Surrogate-model predictions

Li2Se (110) (Fm-3m)/LaOCl (001) (P4/nmm) stack | ML-estimated r2SCAN+rVV10 | work of separation: 0.47 J/m²
YbHg (100) (Pm-3m)/Cs2PbCl6 (110) (Fm-3m) stack | ML-estimated r2SCAN+rVV10 (remark: this method failed a lab check: work of separation) | work of separation: 2.94 J/m²
P-3m1 Co2AlSi2(0001) on P63/mmc Cd(0001) | ML-estimated r2SCAN+rVV10 | work of separation: 1.34 J/m²
TaAs (103) (I41md)/ZrGe (001) (Pnma) stack | ML-estimated r2SCAN+rVV10 | work of separation: 1.93 J/m²
Ag2SO4 (001) (Fddd)/MgAl2C2 (0001) (P-3m1) stack | ML-estimated r2SCAN+rVV10 | work of separation: 1.78 J/m²
CdZnTe2 (112) (P-4m2) [zincblende (110)]/BaAu2P4 (001) (Fddd) stack | ML-estimated r2SCAN+rVV10 | work of separation: 0.66 J/m²
Ag2GeS3 (010) (Cmc21)/Ca2SnO4 (010) (Pbam) stack | ML-estimated r2SCAN+rVV10 | work of separation: 1.14 J/m²
LaMg3 (111) (Fm-3m)/Sm2O2S (0001) (P-3m1) stack | ML-estimated r2SCAN+rVV10 (remark: this method failed a lab check: work of separation) | work of separation: 1.57 J/m²
Ti5Te4 (110) (I4/m)/NbN (10-12) (P-6m2) stack | ML-estimated r2SCAN+rVV10 | work of separation: 1.98 J/m²
Ti (10-10) (P63/mmc)/TiSb2 (110) (I4/mcm) stack | ML-estimated r2SCAN+rVV10 | work of separation: 3.28 J/m²
LaRh (010) (Cmcm)/LiPb (10-11) (R-3m) stack | ML-estimated r2SCAN+rVV10 | work of separation: 1.44 J/m²
Bi (0001) (R-3m)/In (101) (I4/mmm) stack | ML-estimated r2SCAN+rVV10 | work of separation: 0.55 J/m²
MoO2 (100) (P42/mnm)/Bi2Se3 (0001) (R-3m) stack | ML-estimated r2SCAN+rVV10 (remark: this method failed a lab check: work of separation) | work of separation: 0.2 J/m²
NdHg (110) (Pm-3m)/Na (110) (Im-3m) stack | ML-estimated r2SCAN+rVV10 | work of separation: 0.89 J/m²
Fm-3m Pt(100) on P-6m2 WC(10-11) | ML-estimated r2SCAN+rVV10 | work of separation: 5.45 J/m²
Cs2S3 (110) (Cmc21)/PrNbO4 (22-1) (C2/c) stack | ML-estimated r2SCAN+rVV10 | work of separation: 0.56 J/m²
P (010) (Cmce)/Ca4Sb2O (001) (I4/mmm) stack | ML-estimated r2SCAN+rVV10 | work of separation: 0.49 J/m²
AcH2 (111) (Fm-3m)/TaTe2 (20-1) (C2/m) stack | ML-estimated r2SCAN+rVV10 | work of separation: 1.14 J/m²
Pm-3m VIr3(110) on R3c LiNbO3(11-20) | ML-estimated r2SCAN+rVV10 (remark: this method failed a lab check: work of separation) | work of separation: 2.35 J/m²
Lu2Sn2O7 (110) (Fd-3m)/HfO2 (100) (P42/nmc) stack | ML-estimated r2SCAN+rVV10 | work of separation: 2.04 J/m²
CdP2 (110) (Pna21)/GaN (11-20) (P63mc) stack | ML-estimated r2SCAN+rVV10 | work of separation: 0.91 J/m²
Fm-3m Au(100) on Pbcn Rh2S3(001) | ML-estimated r2SCAN+rVV10 (remark: this method failed a lab check: work of separation) | work of separation: 1.79 J/m²
R-3m RbNdSe2(10-14) on P-3m1 CaCd2Sb2(10-11) | ML-estimated r2SCAN+rVV10 | work of separation: 0.51 J/m²
PaIr3 (111) (Pm-3m)/HoHg (111) (Pm-3m) stack | ML-estimated r2SCAN+rVV10 | work of separation: 3.34 J/m²
NiB (010) (Cmcm)/ZnGa2Te4 (001) (I-4) stack | ML-estimated r2SCAN+rVV10 (remark: this method failed a lab check: work of separation) | work of separation: 1.28 J/m²
Bi (0001) (R-3m)/CaF2 (110) (Fm-3m) stack | ML-estimated r2SCAN+rVV10 (remark: this method failed a lab check: work of separation) | work of separation: 0.26 J/m²
PtCoO2 (01-12) (R-3m)/LaS (100) (Fm-3m) stack | ML-estimated r2SCAN+rVV10 | work of separation: 2.6 J/m²
Sr (111) coating on S-terminated Ti2SC (0001) | ML-estimated r2SCAN+rVV10 (remark: this method has passed no lab check, and failed one on pairs that react) | work of separation: 2.36 J/m²
P6/mmm MgB2(10-10) on P42/mnm MgF2(110) | ML-estimated r2SCAN+rVV10 (remark: this method failed a lab check: work of separation) | work of separation: 0.86 J/m²
TaN (11-20) (P-6m2)/NbAs2 (10-1) (C2/m) stack | ML-estimated r2SCAN+rVV10 | work of separation: 2.14 J/m²
Mo5Si3 (110) (I4/mcm)/FeSe2 (010) (Pnnm) stack | ML-estimated r2SCAN+rVV10 (remark: this method failed a lab check: work of separation) | work of separation: 2.31 J/m²
Ti3O (10-10) (P-31c)/NdMg2 (111) (Fd-3m) stack | ML-estimated r2SCAN+rVV10 | work of separation: 2.48 J/m²